ML estimates for possibly hypothetical materials (not simulated directly)

Sr3CaRhF4 (space group C2/m) / ML-r2SCAN+rVV10 / formation enthalpy: -3.0 eV/atom